Surrogate-model predictions

* magnesium monoxide (MgO), diffusion of the Cl_O-V_O complex, q = +3: surrogate HSE06 hybrid DFT migration barrier 2.35 eV
* 4H-carborundum (space group P6₃mc, no. 186), vanadium diffusing interstitially, q = 0: ML-predicted HSE06 hybrid DFT migration barrier 2.85 eV
* In2O3 (space group Ia-3), N migration by the interstitial mechanism, bixbyite, charge -3: ML-r2SCAN meta-GGA migration barrier 2.03 eV
* gallium monoarsenide (GaAs), diffusion of the Si_As-V_As complex, q = -2: estimated r2SCAN meta-GGA migration barrier 2.68 eV